Crystal, Symmetry, Case, Functional, Remark, Result
PbFe₃Sb₂(PO₄)₆, "P1, #1", -, ML-r2SCAN+U, -, valence-band hole effective mass 12.3 mₑ
AgCdPS₄, "Pna2₁, #33", -, ML-HSE, -, estimated E_gap 3.18 eV
"Si–Ba–Zr–O–N glass (26.4 at.% Si, 11.3 at.% Ba, 4.2 at.% Zr, 29 at.% O and 29 at.% N)", -, -, ML-r²SCAN, a learned potential made the glass, ε_s 11.5
ScSi(010) (Cmcm)/WO₃(001) (P4/nmm) contact, -, -, ML-r2SCAN+rVV10 with HSE06 band edges, this method failed a lab check, Schottky barrier Φ_n -0.85 eV
"KₓNa₁₋ₓTaO₃ (x = 0.5)–SrₓPb₁₋ₓTiO₃ (x = 0.5) heterointerface, coherently strained to (001)-oriented GdScO₃", -, -, an ML model of a dielectric-dependent hybrid with spin–orbit coupling, this method failed a lab check, electron barrier from K₀.₅Na₀.₅TaO₃ into Sr₀.₅Pb₀.₅TiO₃ -0.16 eV
amorphous Zn51Hf27Ta15Ti7 oxide, -, -, ML-r2SCAN with HSE06's shift, a learned potential made the glass; this method failed a lab check, estimated optical band gap E_g from the Tauc plot 4.32 eV
CaCO3, Cmcm, -, ML-r²SCAN, -, optical dielectric constant 2.71
Lu₂RuO₅ (lutetium ruthenium oxide), "P2₁/c, #14", "neutral Ru vacancy, under ruthenium-rich conditions", ML-r²SCAN, -, formation energy E_f 3.13 eV
CdAl₃Sb₅ (cadmium aluminum antimonide), "Pna2₁, #33", "(010) slab, from the bulk band edges", ML-HSE, -, ionization energy 4.92 eV
GeYHf, P-1, -, ML-r²SCAN, -, plasma frequency ω_p 2.07 eV
Zr₃GeO₈(001) (I-42m)/Se(10-10) (P3₁21), -, -, ML-r2SCAN+rVV10, this method failed a lab check, interfacial work of separation 0.38 J/m2
SrNiPuS₃ (strontium nickel plutonium sulfide), "Cmcm, #63", -, ML-HSE, -, estimated E_gap 0.11 eV
V-Ru compound V₃Ru₂, "I4/mmm, #139", (101) slab, ML-r²SCAN, -, work function 3.97 eV
RuSi(110) (P2₁3)/Si(110) (Fd-3m), -, -, ML-r2SCAN+rVV10 with HSE06 band edges, -, hole barrier from RuSi into Si 0.37 eV
Ta3Nb9P8N4, Immm, -, ML-PBEsol with spin–orbit coupling, -, room-temperature resistivity 60 micro-ohm cm
Ta7WSi16, I4/mmm, (105) surface, ML-r²SCAN, -, surface formation energy 2.26 J/m2